# Surrogate-model predictions (not first-principles results)

With ML-r2SCAN+rVV10, we obtain for FeHKN4O (space group #14) an elastic modulus of 26.9 GPa.

With ML-r2SCAN+rVV10, we obtain for BeCuCl4 (space group #14) a cohesive energy per atom of 3.38 eV per atom.